ML-r2SCAN+U predicts that Ca2CoTiO6 (P1) (remark: without LO-TO splitting) has a highest phonon wavenumber at q = 0 (without LO–TO splitting) of 749 cm⁻¹.